Ga2MgGeP4 in I-4
functional: ML-r2SCAN + SOC
valence spin splitting: 0.0 meV

MoW2Te6 in Cm
functional: ML-r2SCAN + SOC
valence spin splitting: 70.7 meV